Machine-learning estimates, not calculations

According to surrogate r²SCAN+rVV10, Fd-3m YPt2(111) on Fm-3m PrH2(111) has a work per unit area to separate the interface into two free surfaces of 2.47 J/m2.

According to surrogate r²SCAN+rVV10, CaCrO4(101) (I41/amd) covered by Ti2N(210) (P42/mnm) (remark: this method failed a lab check: work of separation) has a work per unit area to separate the interface into two free surfaces of 3.48 J/m2.

At the surrogate r²SCAN+rVV10 level, Pm-3m CoAl(100) on Fm-3m Co2FeSi(111) shows a work per unit area to separate the interface into two free surfaces of 5.84 J/m2.

According to surrogate r²SCAN+rVV10, Hf3AlN(001) (Cmcm) covered by Os(0001) (P63/mmc) has a work per unit area to separate the interface into two free surfaces of 4.83 J/m2.

At the surrogate r²SCAN+rVV10 level, Xe(111) (Fm-3m) covered by TeO3(0001) (R-3c) shows a work per unit area to separate the interface into two free surfaces of 0.23 J/m2.

According to surrogate r²SCAN+rVV10, Ca2SnO4(010) (Pbam) covered by ZrCl2(0001) (R3m) has a work per unit area to separate the interface into two free surfaces of 0.36 J/m2.

According to surrogate r²SCAN+rVV10, Bi2Al4O9(001) (Pbam) covered by MgTe(11-20) (P63mc) has a work per unit area to separate the interface into two free surfaces of 0.77 J/m2.

According to surrogate r²SCAN+rVV10, Pnma IrSi(011) on I41/amd Sn(101) has a work per unit area to separate the interface into two free surfaces of 1.89 J/m2.

According to surrogate r²SCAN+rVV10, Cmcm YSi(111) on Fm-3m CdF2(110) (remark: this method failed a lab check: work of separation) has a work per unit area to separate the interface into two free surfaces of 2.1 J/m2.

According to surrogate r²SCAN+rVV10, Cr3C2(001) (Pnma) covered by MoGe2(100) (Pnma) has a work per unit area to separate the interface into two free surfaces of 3.58 J/m2.

At the surrogate r²SCAN+rVV10 level, ZnCN2(110) (I-42d) covered by Sr(10-11) (P63/mmc) (remark: this method failed a lab check: work of separation) shows a work per unit area to separate the interface into two free surfaces of 1.12 J/m2.

According to surrogate r²SCAN+rVV10, RhSi(110) (P213) covered by Na(110) (Im-3m) has a work per unit area to separate the interface into two free surfaces of 1.56 J/m2.

According to surrogate r²SCAN+rVV10, ScGe(001) (Cmcm) covered by Re(0001) (P63/mmc) has a work per unit area to separate the interface into two free surfaces of 3.23 J/m2.

According to surrogate r²SCAN+rVV10, MnF2(100) (P42/mnm) covered by CuTe(001) (Pmmn) (remark: this method failed a lab check: work of separation) has a work per unit area to separate the interface into two free surfaces of 0.24 J/m2.

According to surrogate r²SCAN+rVV10, Pm-3m PbTiO3(110) on Pm-3m ScF3(100) has a work per unit area to separate the interface into two free surfaces of 1.42 J/m2.

At the surrogate r²SCAN+rVV10 level, HoHg(100) (Pm-3m) covered by Nb5Te4(110) (I4/m) shows a work per unit area to separate the interface into two free surfaces of 1.89 J/m2.

According to surrogate r²SCAN+rVV10, P63/mmc Nb2GaC(0001) on P63/mcm Ti5Si3(0001) has a work per unit area to separate the interface into two free surfaces of 4.15 J/m2.

At the surrogate r²SCAN+rVV10 level, I4/mmm Gd2BiO2(103) on Pm-3m PrCd(110) shows a work per unit area to separate the interface into two free surfaces of 1.56 J/m2.

At the surrogate r²SCAN+rVV10 level, ZnGa2Te4(100) (I-4) covered by SiSe2(110) (Ibam) shows a work per unit area to separate the interface into two free surfaces of 0.19 J/m2.

At the surrogate r²SCAN+rVV10 level, ZnO(10-10) (P63mc) covered by LaZn(100) (Pm-3m) (remark: this method failed a lab check: work of separation) shows a work per unit area to separate the interface into two free surfaces of 2.05 J/m2.

According to surrogate r²SCAN+rVV10, Ca2PI(10-14) (R-3m) covered by TaRuSb(110) (F-43m) has a work per unit area to separate the interface into two free surfaces of 1.14 J/m2.

At the surrogate r²SCAN+rVV10 level, Pm-3m HfRu(110) on I41/amd Sn(100) shows a work per unit area to separate the interface into two free surfaces of 2.59 J/m2.

According to surrogate r²SCAN+rVV10, AlSb(110) (F-43m) covered by PdHg(110) (P4/mmm) (remark: this method failed a lab check: work of separation) has a work per unit area to separate the interface into two free surfaces of 1.22 J/m2.

According to surrogate r²SCAN+rVV10, C2/m TaAs2(20-1) on I4/mmm Sr4As2O(001) (remark: this method failed a lab check: work of separation) has a work per unit area to separate the interface into two free surfaces of 0.97 J/m2.

According to surrogate r²SCAN+rVV10, an Al3Sc(111) coating on ZrO2(210) (polar orthorhombic hafnia structure) (remark: this method failed a lab check: a work of adhesion's change between two substrates) has a reversible work per unit area to separate the interface into two free surfaces of 1.42 J/m2.

At the surrogate r²SCAN+rVV10 level, Nb3Si(100) (P42/n) covered by ZrSi2(010) (Cmcm) shows a work per unit area to separate the interface into two free surfaces of 4.02 J/m2.

According to surrogate r²SCAN+rVV10, a Cu3Au(111) coating on O-terminated PdCoO2(0001) (delafossite type) (remark: this method has passed no lab check, and failed one on pairs that react) has a reversible work per unit area to separate the interface into two free surfaces of 2.51 J/m2.

According to surrogate r²SCAN+rVV10, I4/mmm NbPd3(001) on Pm-3n V3Sn(100) has a work per unit area to separate the interface into two free surfaces of 4.13 J/m2.

According to surrogate r²SCAN+rVV10, R-3m KErS2(10-11) on P-3m1 MgI2(0001) has a work per unit area to separate the interface into two free surfaces of 0.17 J/m2.

At the surrogate r²SCAN+rVV10 level, TiH2(101) (I4/mmm) covered by FeAl6(001) (Cmcm) shows a work per unit area to separate the interface into two free surfaces of 1.83 J/m2.

According to surrogate r²SCAN+rVV10, an Y(0001) coating on Ga2O3(100) (β-gallia structure) (remark: this method failed a lab check: a work of adhesion's change between two substrates) has a reversible work per unit area to separate the interface into two free surfaces of 2.12 J/m2.

According to surrogate r²SCAN+rVV10, Ge2As2Te5(0001) (P-3m1) covered by B(01-12) (R-3m) has a work per unit area to separate the interface into two free surfaces of 2.27 J/m2.